Machine-learning estimates (not first-principles results).

ML-DFT (r2SCAN) run on melilite-type Y2Be2GeO7(101) surface, from the bulk band edges finished: valence band maximum below the vacuum level = 6.97 eV
ML-DFT (r2SCAN) run on amorphous SiO2/HfO2 with a mixed-oxide dipole layer (75% Tb, 25% La) (remark: a learned potential made the glass; this method failed a lab check; the HfO2 is largely crystalline) finished: gate threshold voltage shift = -0.477 V
ML-DFT (r2SCAN) run on crystalline Zr3W electrode on Al2O3, with 7 interfacial O atoms per nm² (remark: a learned potential made the glass) finished: unrelaxed work of adhesion = 2.44 J m-2
ML-r2SCAN+rVV10 with HSE06 band edges run on Na2HgO2 (001) (I4/mmm) with an AlInP2 (100) (P-4m2) [zincblende (110)] overlayer finished: barrier height for holes going from AlInP2 to Na2HgO2 = 0.06 eV
ML-HSE06+SOC run on Zn0.1875Mg0.8125Te/Hg0.3125Zn0.375Cd0.3125Te, (001) orientation, at the in-plane lattice constant of Zn0.1875Mg0.8125Se0.25Te0.75 (remark: this method failed a lab check) finished: barrier height for electrons going from Zn0.1875Mg0.8125Te to Hg0.3125Zn0.375Cd0.3125Te = -1.10 eV
ML-r2SCAN+U run on MgNiMo3F23 in P-1, no. 2 finished: me* = 22.3 m_e
ML-r2SCAN+rVV10 run on amorphous 83.7SiO2-9.9B2O3-6.4Nb2O5 (mol%) (remark: a learned potential made the glass) finished: density (d) = 2.39 g/cm3
ML-DFT (r2SCAN) run on AuPt12In3(110) surface in Im-3m, no. 229 finished: surface energy = 1.64 J m-2
ML-r2SCAN+rVV10 with HSE06 band edges run on TeO2 (101) (P41212) covered by MoP2 (111) (Cmc21) (remark: this method failed a lab check) finished: Schottky barrier to the conduction band = 1.65 eV
ML-r2SCAN+rVV10 run on CdSn6Ge7Te14 in R3, no. 146 (remark: without LO-TO splitting) finished: top zone-centre optical mode = 160 1/cm
ML-DFT (r2SCAN) run on Al2AsP in R3m, neutral As vacancy, As-rich finished: formation enthalpy = 4.53 eV
ML-DFT (r2SCAN) run on Sn2TiO6 in P42/mnm, no. 136 finished: E_f = -2.33 eV per atom
ML-r2SCAN+rVV10 run on Mg2CdTe3 in Cc (remark: without LO-TO splitting) finished: top zone-centre optical mode = 264 1/cm
ML-DFT (r2SCAN) run on ZrSc5Mn3Ga12Cu18 in R3m, no. 160 finished: plasma energy ħω_p = 3.18 eV
ML-DFT (r2SCAN) run on Sc2AlH2 in Cmmm, no. 65 finished: electron-phonon resistivity at 300 K = 22.9 μΩ·cm
ML-r2SCAN+rVV10 run on Co(0001) on MgCO3(10−14) (calcite structure) (remark: this method failed a lab check) finished: work of separation W_sep = 0.58 J m-2
ML-DFT (r2SCAN) run on MnPtAu2 in I4/mmm, Au and Mn on each other's sites, charge: 0 finished: E_f (close antisite pair) = 0.35 eV
ML-DFT (r2SCAN) run on fcc elemental gallium, isolated Sn impurity finished: solution energy relative to the elemental solute = 0.76 eV
ML-r2SCAN+rVV10 run on C9H12N2O6 in P1, no. 1 finished: bulk elastic modulus = 19.0 GPa
an ML model of a dielectric-dependent hybrid+SOC run on La0.5Bi0.5Al0.75Sc0.25O3/PbTiO3 on SrTiO3(001) (remark: this method failed a lab check) finished: barrier height for electrons going from La0.5Bi0.5Al0.75Sc0.25O3 to PbTiO3 = -1.01 eV
ML-DFT (r2SCAN) run on a-Si38C31N22H9 (2.996 g/cc) (remark: a learned potential made the glass) finished: zero-frequency dielectric constant = 10.5
ML-hybrid DFT (HSE06) run on Zr4SiO4TeSe5 in C2, no. 5 finished: estimated energy gap = 1.56 eV
ML-r2SCAN+U run on CuMn(PO4)2 in P21/m, no. 11 finished: E_f = -2.03 eV per atom
ML-r2SCAN with HSE06 band edges run on VPd2 on ZnS(110) (remark: this method failed a lab check) finished: Schottky barrier to the conduction band = 1.40 eV